Properties predicted by machine learning for possibly hypothetical materials (not first-principles results)

ML-r2SCAN meta-GGA predicts that tetragonal Ca<sub>2</sub>ScPd<sub>3</sub>As<sub>4</sub> (P-4m2) has a B/G of 3.81.

ML-r2SCAN meta-GGA gives tetragonal OV<sub>4</sub>W<sub>5</sub> (P4/mmm) a B/G of 2.80.

ML-r2SCAN+rVV10 predicts that triclinic C<sub>10</sub>H<sub>10</sub>Br<sub>8</sub>S<sub>2</sub>Sn (P-1) has a B/G of 2.16.

ML-r2SCAN meta-GGA predicts that rhombohedral ScBi(BO<sub>3</sub>)<sub>2</sub> (R-3) has a B/G of 2.35.